Estimated by a model fitted to DFT

{"compound": "3C-SiC", "system": "complex of chromium replacing a carbon atom and a copper interstitial", "method": "ML-HSE06", "remark": "shallow levels aren't counted", "ε(+3/+2) − E_V [eV]": 0.51}